Estimated by a model fitted to DFT

Ni$_{3}$Si(100) (Pm$\bar{3}$m) covered by YbHg(110) (Pm$\bar{3}$m) | ML-predicted r²SCAN+rVV10 | work of separation: 3.27 J/m²
Pt$_{3}$Si(11$\bar{1}$) (C2/m) covered by SrNb$_{4}$O$_{6}$(001) (P4/mmm) | ML-predicted r²SCAN+rVV10 | work of separation: 1.99 J/m²